Machine-learning estimates, not calculations

baddeleyite-type HfO₂, Cd–Co defect pair (Cd_Hf–Coᵢ) by ML-HSE06 (remark: shallow levels aren't counted) → (2-/3-) charge transition level above the VBM 5.44 eV